Surrogate-model predictions.

Within ML-DFT (r2SCAN), Sb3IrS in Cmcm is found to have a real part of the dielectric function at 633 nm of 16.7.
Mg3Zr3Pt6Rh4 in Cmcm, No. 63 was studied in ML-DFT (r2SCAN), where its real part of the dielectric function at 633 nm equals 0.5.
Within ML-DFT (r2SCAN), LaPdAu6 in P-6m2 is found to have a real part of the dielectric function at 633 nm of -5.8.
Li2Zr6SbTe4Se9 in I-42m, No. 121 was studied in ML-r2SCAN+rVV10, where its real part of the dielectric function at 633 nm equals 8.5.
Within ML-DFT (r2SCAN), Co3MnC4 in I-42m, No. 121 is found to have a real part of the dielectric function at 633 nm of -0.1.
Sc8Ru3Sn2 in Cmmm, No. 65 was studied in ML-DFT (r2SCAN), where its real part of the dielectric function at 633 nm equals 3.5.
Within ML-DFT (r2SCAN), MnRe in Pm-3m, No. 221 is found to have a real part of the dielectric function at 633 nm of -2.5.
ZrFe2 in Fd-3m, No. 227 was studied in ML-DFT (r2SCAN), where its real part of the dielectric function at 633 nm equals -0.7.
Within ML-DFT (r2SCAN), Y3AuZn2 in P4/mmm, No. 123 is found to have a real part of the dielectric function at 633 nm of -1.3.
La6Mg23Sn in Fm-3m was studied in ML-DFT (r2SCAN), where its real part of the dielectric function at 633 nm equals -11.9.
Within ML-DFT (r2SCAN), MnCu2Sc3 in P4/mmm, No. 123 is found to have a real part of the dielectric function at 633 nm of -2.5.
Y5GaSe4 in I4/m, No. 87 was studied in ML-DFT (r2SCAN), where its real part of the dielectric function at 633 nm equals 1.7.
La2RuAuPb in P21/m was studied in ML-DFT (r2SCAN), where its real part of the dielectric function at 633 nm equals 2.2.
Ba6Ni2Pt in P-31m, No. 162 was studied in ML-DFT (r2SCAN), where its real part of the dielectric function at 633 nm equals -0.9.
Au2Zn2Sc in Cmc21, No. 36 was studied in ML-DFT (r2SCAN), where its real part of the dielectric function at 633 nm equals -4.6.
Mg2RhAu5 in Pbam, No. 55 was studied in ML-DFT (r2SCAN), where its real part of the dielectric function at 633 nm equals -8.8.